Machine-learning estimates, not calculations

{"formula": "HfO2", "case": "Br(O) diffusing via V(O) carrying total charge +1, monoclinic", "xc": "ML-estimated r2SCAN", "long-range migration barrier [eV]": 2.95}
{"formula": "3C-SiC", "case": "interstitial Co with charge +1", "xc": "estimated r2SCAN", "migration barrier [eV]": 2.46}
{"formula": "Si3N4", "sg": "P63/m", "case": "Pd atom at an interstitial site in the +2 charge state, β-phase", "xc": "ML-r2SCAN", "migration barrier [eV]": 0.37}
{"formula": "YOF", "case": "interstitial W atoms in charge state +3, rhombohedral", "xc": "ML-r2SCAN", "rate-limiting migration barrier [eV]": 2.01}
{"formula": "ZrO2", "case": "Zr-site Lu with an adjacent Zr vacancy, q = -5, tetragonal", "xc": "ML-estimated HSE06", "diffusion barrier [eV]": 3.22}
{"formula": "tetragonal SrTiO3", "case": "Al_i carrying total charge +3", "xc": "ML-HSE06", "migration barrier [eV]": 1.08}
{"formula": "fluorite-type NiSi2", "case": "vacancy-mediated O_Ni (V_Ni partner)", "xc": "ML-predicted r2SCAN", "migration energy [eV]": 2.94}
{"formula": "In2O3", "case": "Ta(In) diffusing via V(In), q = -3, bixbyite", "xc": "ML-estimated HSE06", "migration barrier [eV]": 2.78}
{"formula": "ZnSe", "case": "vacancy-assisted Si on Zn sites (with V_Zn) with charge 0, zinc-blende", "xc": "ML-r2SCAN", "migration energy [eV]": 1.95}
{"formula": "GaP", "sg": "F-43m", "case": "interstitial Te atoms in charge state +1, zinc-blende", "xc": "ML-estimated HSE06", "migration energy [eV]": 1.18}
{"formula": "ZnS (zinc sulfide)", "sg": "F-43m, no. 216", "case": "interstitial vanadium diffusion, zinc-blende, 3+ charge state", "xc": "estimated DFT-r2SCAN", "migration barrier [eV]": 1.31}
{"formula": "LaAlO3", "case": "B atom at an interstitial site in the -1 charge state, rhombohedral", "xc": "estimated r2SCAN", "long-range migration barrier [eV]": 1.78}
{"formula": "ZnO", "sg": "P63mc", "case": "Te_i carrying total charge 0, wurtzite", "xc": "ML-estimated HSE06", "migration enthalpy [eV]": 0.84}
{"formula": "Cu2O", "sg": "Pn-3m", "case": "interstitial Sn in charge state +2, cuprite", "xc": "ML-estimated r2SCAN", "migration enthalpy [eV]": 0.67}
{"formula": "La2O3", "case": "0 state of diffusing Be interstitials, hexagonal", "xc": "ML-estimated r2SCAN", "hopping barrier for long-range diffusion [eV]": 1.22}
{"formula": "TiO2", "sg": "P42/mnm", "case": "interstitial Se atoms with charge +6, rutile", "xc": "ML-r2SCAN", "energy barrier for diffusion (excluding formation) [eV]": 1.14}
{"formula": "GaAs", "sg": "F-43m", "case": "Pd(i) [0], zinc-blende", "xc": "estimated r2SCAN", "hopping barrier for long-range diffusion [eV]": 0.33}
{"formula": "SnO2", "sg": "P42/mnm", "case": "diffusing Br interstitials carrying total charge +3, rutile", "xc": "estimated r2SCAN", "migration barrier [eV]": 1.07}
{"formula": "CaF2", "case": "Cr(i) with charge 0, fluorite-type", "xc": "ML-r2SCAN", "energy barrier for diffusion (excluding formation) [eV]": 1.13}
{"formula": "α-Al2O3", "case": "+2 state of Sn on interstitial sites", "xc": "ML-estimated HSE06", "migration energy [eV]": 2.48}
{"formula": "GaSb", "sg": "F-43m", "case": "interstitial S atom in charge state +2, zinc-blende", "xc": "ML-predicted HSE06", "migration barrier [eV]": 1.21}
{"formula": "WS2", "sg": "P63/mmc", "case": "Si(i) carrying total charge 0, bulk 2H", "xc": "estimated r2SCAN", "activation energy for migration [eV]": 0.97}
{"formula": "Y2O3", "sg": "Ia-3", "case": "interstitial N diffusion, bixbyite, charge +3", "xc": "surrogate HSE06", "activation energy for migration [eV]": 1.01}
{"formula": "Ga2O3", "case": "C_Ga with a neighbouring V_Ga in charge state -2, β-phase", "xc": "ML-predicted r2SCAN", "energy barrier for diffusion (excluding formation) [eV]": 2.74}